Surrogate-model predictions

We ran surrogate HSE06 on Al on Hf's site next to Be on Hf's site in monoclinic HfO2 (space group P21/c) (remark: shallow levels aren't counted) and found that its transition level above valence band (-1/-3) is 1.99 eV.